Neural-network predictions for real and hypothetical materials.

Calculations on the SrₓPb₁₋ₓTiO₃ (x = 0.5)–BaₓPb₁₋ₓSnO₃ (x = 0.5) heterointerface (substrate: Ba₀.₅Ca₀.₅TiO₃(001)) with an ML model of a dielectric-dependent hybrid + SOC (remark: this method failed a lab check) yield a valence-band edge of Sr₀.₅Pb₀.₅TiO₃ above that of Ba₀.₅Pb₀.₅SnO₃ of 0.95 eV. With ML-HSE06 + SOC, we obtain for In0.875Al0.125As/In0.4375Al0.5625As0.875Sb0.125 on InP(001) (remark: this method failed a lab check) a valence-band edge of In₀.₈₇₅Al₀.₁₂₅As above that of In₀.₄₃₇₅Al₀.₅₆₂₅As₀.₈₇₅Sb₀.₁₂₅ of 0.14 eV.